{"formula": "As2O5(100)/MnS(100) heterostructure", "xc": "ML-r2SCAN+rVV10 with HSE06 band edges", "valence offset (film less substrate) [eV]": -3.0}
{"formula": "Ba2Cs3PaS6", "sg": "C2/m, monoclinic", "xc": "ML-HSE06", "predicted band gap [eV]": 3.4}
{"formula": "non-crystalline lanthanum silicon zirconium oxide (La0.38Si0.36Zr0.26O1.81)", "xc": "ML-r2SCAN+rVV10", "remark": "a learned potential made the glass", "Young's modulus [GPa]": 88}
{"formula": "ZrAu2AsP", "sg": "Pmm2", "xc": "ML-r2SCAN+rVV10", "plasma frequency [eV]": 2.5}
{"formula": "ordered Mg0.5Zn0.5S", "sg": "Pmc21, orthorhombic", "xc": "ML-r²SCAN", "hole mass [m_e]": 1.4}
{"formula": "F4MnSn", "sg": "P-1, triclinic", "case": "(001) face, from the bulk band edges", "xc": "ML-HSE06", "ionization potential [eV]": 6.2}
{"formula": "HoS3Sc", "sg": "Pnma, orthorhombic", "xc": "ML-r²SCAN", "mean electron effective mass [electron masses]": 1.2}
{"formula": "Ca", "sg": "Im-3m", "case": "dilute Rh solute", "xc": "ML-r²SCAN", "heat of solution from its element [eV]": -0.3}
{"formula": "Ba2CaTe3", "sg": "P-3m1, trigonal", "case": "H_i, growth conditions most conducive to defect formation", "xc": "ML-r2SCAN+rVV10 with HSE06 band edges", "remark": "further charges may be stable", "formation energy with Fermi level in mid gap [eV]": 1.9}
{"formula": "a-Co-Fe-B (32 at.% Fe and 23 at.% B, balance Co)", "xc": "ML-r²SCAN", "remark": "a learned potential made the glass; the modulus is about 15% above a fully relaxed glass's", "Young's modulus [GPa]": 187}
{"formula": "In2NiPd4Y", "sg": "R-3m, rhombohedral", "xc": "ML-r²SCAN", "formation energy [eV per atom]": -0.6}
{"formula": "PdCoO2 on AlN(000-1)", "xc": "ML-r2SCAN with HSE06 band edges", "remark": "this method failed a lab check", "electron barrier [eV]": 4.2}
{"formula": "In0.25Al0.4375Ga0.3125As/Al0.375Ga0.625As0.625Sb0.375 heterojunction, (001) orientation, at the in-plane lattice constant of InP", "xc": "ML-HSE06 with spin–orbit coupling", "remark": "this method failed a lab check", "electron barrier from the first layer into the second [eV]": 0.2}
{"formula": "Ga2Sn3Y3", "sg": "Cmcm, orthorhombic", "xc": "ML-r²SCAN", "shear modulus [GPa]": 37}
{"formula": "Cu3N3Ti4Zr2", "sg": "C2/c, monoclinic", "xc": "ML-r²SCAN", "formation energy [eV per atom]": -1.1}
{"formula": "ordered Hg0.75Mg0.25S", "sg": "P63/mcm, hexagonal", "case": "H_i", "xc": "ML-DD-RSH-CAM", "remark": "further charges may be stable", "transition level above valence band (+1/0) [eV]": 1.6}